Machine-learning estimates, not calculations

Within surrogate r2SCAN meta-GGA, interstitial Ge (Geᵢ) diffusion in BN (boron nitride) (#216) (zinc-blende, 2- charge state) is found to have a migration barrier of 2.38 eV.
Within ML-predicted r2SCAN meta-GGA, interstitial Na (Naᵢ) diffusion in GaP (gallium phosphide) (#216) (zinc-blende, 1+ charge state) is found to have a migration barrier of 1.02 eV.
Within ML-r2SCAN meta-GGA, interstitial Cr (Crᵢ) diffusion in CaF₂ (calcium fluoride) (#225) (fluorite-type, 3+ charge state) is found to have a migration barrier of 2.36 eV.
Within estimated HSE06 hybrid DFT, Zr migration by the interstitial mechanism in Si3N4 (P63/m) (β-phase, charge 0) is found to have a migration barrier of 0.57 eV.